{"formula": "BaSrMnGe", "sg": "R3m", "xc": "ML-r2SCAN+rVV10", "θD [K]": 153}